Approximate values: calculated results with some random noise added.

Turning to Cl_i at the In0.5Al0.5As/InP(001) heterointerface (1.43×10¹⁴/cm²) (remark: a nearly equal site gives another shift), the approximate hybrid DFT (HSE06) interface segregation energy with respect to a bulk-like site in In0.5Al0.5As amounts to about 0.19 eV.
The highest saddle-point energy for solute jumps that approximate DFT (r2SCAN) assigns to O-vacancy-assisted migration of O-site F in rutile SnO2 (q = +3) (remark: The guest and the vacancy have formal charges of one sign, so they may repel, and be kept together only by the definition) is about 0.83 eV.
The entry for the Fe–Be complex (Fe_Ga–Be_i) in GaN records the approximate hybrid DFT (HSE06) binding energy E_b (neutral defects, positive if bound) as 2.1 eV.
For the E_c(ZrSSe) - E_c(MoSSe) for a vertical ZrSSe/MoSSe heterostructure of monolayers, the approximate r²SCAN+rVV10 with HSE06 band edges value is -1.51 eV.
Estimated grain boundary segregation free energy for Cl-doped Ir at 550 K (approximate DFT (r2SCAN)): about -1.9 eV.
The approximate DFT (r2SCAN) functional places the upper bound on the 3D migration barrier for interstitial S diffusion in polar orthorhombic HfO2 (q = -2) at about 2.53 eV.
For the migration barrier along [0 0 1] for Ge-vacancy-assisted migration of Ge-site Nb in rutile GeO2 (q = -3), the approximate DFT (r2SCAN) value is about 4.09 eV.
Density functional theory with approximate PBE0 puts the (+/0) thermodynamic transition level above the valence band edge for the Be–Ca complex (Be_Ga–Ca_Ga) in beta-Ga2O3 (remark: the host may rearrange around Be_Ga–Ca_Ga(+1)) at 1.32 eV.
